# Machine-learning estimates

* Sc₂Mn₂S₅ (R3m): ML-r2SCAN+rVV10 hole mass 1.39 m_e
* GaSc₂AuLa (Imm2): ML-DFT (r2SCAN) plasma frequency 2.69 eV
* non-crystalline S₅₆Ba₃₈Mg₆: ML-r2SCAN+rVV10 (remark: a learned potential made the glass) formation energy -1.93 eV/atom
* Pu3AuO (Pnma), (201) surface: ML-DFT (r2SCAN) work function 2.84 eV
* HgNa₂O₂ (I4/mmm), lutetium atom occupying an oxygen lattice site, in the growth environment that most promotes this defect: ML-r2SCAN with HSE06 band edges (remark: further charges may be stable) formation energy with Fermi level in mid gap 5.90 eV
* non-crystalline Si₀.₉B₀.₀₅Mg₀.₀₅O₀.₉₂N₀.₆₇: ML-DFT (r2SCAN) (remark: a learned potential made the glass) static dielectric constant 5.93
* SiF₄ (P2₁/c): ML-r2SCAN+U+rVV10 and HSE06 electronic permittivity 1.86
* TiPd6Mg5 (Pmmm): ML-DFT (r2SCAN) plasma frequency 4.16 eV